Surrogate-model predictions

We ran ML-predicted r2SCAN+rVV10 on MgH$_{2}$(110) [P4$_{2}$/mnm] deposited on PbF$_{4}$(001) [I4/mmm] and found that its separation work is 3.66 J m-2.
When TmIn$_{3}$(100) [Pm-3m] deposited on Ti$_{3}$AlC(100) [Pm-3m] is calculated with ML-predicted r2SCAN+rVV10, the separation work is 2.61 J m-2.
We ran ML-predicted r2SCAN+rVV10 on P63/mmc VP(10-10) on C2221 Y3TaO7(110) (remark: this method failed a lab check: work of separation) and found that its separation work is 1.23 J m-2.
When Co$_{2}$MnSi(111) [Fm-3m] deposited on Ni$_{3}$S$_{2}$(10-11) [R32] is calculated with ML-predicted r2SCAN+rVV10, the separation work is 2.84 J m-2.
We ran ML-predicted r2SCAN+rVV10 on Hf$_{5}$Si$_{3}$(10-10) [P6$_{3}$/mcm] deposited on HfW$_{2}$(110) [Fd-3m] and found that its separation work is 6.32 J m-2.
When PrB$_{6}$(111) [Pm-3m] deposited on Pd(100) [Fm-3m] is calculated with ML-predicted r2SCAN+rVV10, the separation work is 3.09 J m-2.
We ran ML-predicted r2SCAN+rVV10 on Pbam Y4C5(010) on Fm-3m Ag(100) and found that its separation work is 1.89 J m-2.
We ran ML-predicted r2SCAN+rVV10 on LaGa$_{2}$(0001) [P6/mmm] deposited on HoTl(110) [Pm-3m] and found that its separation work is 2.2 J m-2.
When B$_{13}$C$_{2}$(01-12) [R-3m] deposited on ZnGeN$_{2}$(010) [Pna2$_{1}$] is calculated with ML-predicted r2SCAN+rVV10 (remark: this method failed a lab check: work of separation), the separation work is 4.21 J m-2.
When BaAgP(10-10) [P6$_{3}$/mmc] deposited on GaSe(0001) [P6$_{3}$/mmc] is calculated with ML-predicted r2SCAN+rVV10, the separation work is 0.33 J m-2.
When MgAg(100) [Pm-3m] deposited on NbN(10-10) [P-6m2] is calculated with ML-predicted r2SCAN+rVV10, the separation work is 2.23 J m-2.
When P63mc MoN(11-20) on Fm-3m Au(111) is calculated with ML-predicted r2SCAN+rVV10, the separation work is 2.4 J m-2.
When Pd(001) on GaPO4(01−12) (berlinite structure) is calculated with ML-predicted r2SCAN+rVV10 (remark: this method failed a lab check: a work of adhesion's change between two substrates), the ideal work of separation (W$_{sep}$) is 0.98 J m-2.
We ran ML-predicted r2SCAN+rVV10 on TaC(100) [Fm-3m] deposited on MnBi(10-10) [P6$_{3}$/mmc] and found that its separation work is 0.75 J m-2.
We ran ML-predicted r2SCAN+rVV10 on ZrGe(001) [Pnma] deposited on NbRh$_{3}$(110) [Pm-3m] and found that its separation work is 3.69 J m-2.
We ran ML-predicted r2SCAN+rVV10 on HfSi(210) (FeB structure) covered by CuZn(110) (remark: this method has passed no lab check, and failed one on pairs that react) and found that its ideal work of separation (W$_{sep}$) is 2.65 J m-2.
When Pnma Ir2Si(001) on Fm-3m Mg2Si(110) is calculated with ML-predicted r2SCAN+rVV10 (remark: this method failed a lab check: work of separation), the separation work is 3.1 J m-2.
When Pd$_{2}$Ge(10-10) [P-62m] deposited on V$_{2}$AlC(0001) [P6$_{3}$/mmc] is calculated with ML-predicted r2SCAN+rVV10, the separation work is 4.22 J m-2.
We ran ML-predicted r2SCAN+rVV10 on Cmcm TaB(001) on I-4 BAsO4(100) (remark: this method failed a lab check: work of separation) and found that its separation work is 2.98 J m-2.
We ran ML-predicted r2SCAN+rVV10 on Ag$_{2}$GeS$_{3}$(100) [Cmc2$_{1}$] deposited on V$_{2}$O$_{5}$(001) [P2$_{1}$/m] and found that its separation work is 0.22 J m-2.
We ran ML-predicted r2SCAN+rVV10 on NdPt$_{2}$(110) [Fd-3m] deposited on AgBr(100) [Fm-3m] (remark: this method failed a lab check: work of separation) and found that its separation work is 1.52 J m-2.
When GdTaO$_{4}$(001) [P2/c] deposited on ZnPtF$_{6}$(01-12) [R-3] is calculated with ML-predicted r2SCAN+rVV10, the separation work is 1.11 J m-2.
When NbN(001) (rock salt structure) covered by Pt$_{3}$Sn(111) is calculated with ML-predicted r2SCAN+rVV10 (remark: this method has passed no lab check, and failed one on pairs that react), the ideal work of separation (W$_{sep}$) is 2.41 J m-2.
We ran ML-predicted r2SCAN+rVV10 on IrO$_{2}$(110) [P4$_{2}$/mnm] deposited on BeO(11-20) [P6$_{3}$mc] (remark: this method failed a lab check: work of separation) and found that its separation work is 0.91 J m-2.
We ran ML-predicted r2SCAN+rVV10 on Pnnm PtGe2(110) on Pnma BaH2(100) (remark: this method failed a lab check: work of separation) and found that its separation work is 1.02 J m-2.
When Ti$_{3}$AlN(110) [Pm-3m] deposited on Ge(110) [Fd-3m] is calculated with ML-predicted r2SCAN+rVV10 (remark: this method failed a lab check: work of separation), the separation work is 4.33 J m-2.
We ran ML-predicted r2SCAN+rVV10 on NbPd$_{3}$(101) [I4/mmm] deposited on CaO$_{2}$H$_{2}$(0001) [P-3m1] (remark: this method failed a lab check: work of separation) and found that its separation work is 1.22 J m-2.
We ran ML-predicted r2SCAN+rVV10 on Mo$_{2}$C(111) (ζ-Fe2N structure) covered by Cu(111) (remark: this method has passed no lab check, and failed one on pairs that react) and found that its ideal work of separation (W$_{sep}$) is 3.09 J m-2.
When Hf$_{3}$Si$_{2}$(100) [P4/mbm] deposited on MoO$_{2}$(100) [P4$_{2}$/mnm] is calculated with ML-predicted r2SCAN+rVV10, the separation work is 2.99 J m-2.
When NiSb(10-10) [P6$_{3}$/mmc] deposited on TlInSe$_{2}$(211) [I4/mcm] is calculated with ML-predicted r2SCAN+rVV10 (remark: this method failed a lab check: work of separation), the separation work is 0.6 J m-2.
We ran ML-predicted r2SCAN+rVV10 on BN(0001) [P6$_{3}$/mmc] deposited on BaZrN$_{2}$(001) [P4/nmm] and found that its separation work is 0.43 J m-2.
When Mo$_{2}$B(001) [I4/mcm] deposited on Ta$_{2}$Ni(211) [I4/mcm] is calculated with ML-predicted r2SCAN+rVV10, the separation work is 5.46 J m-2.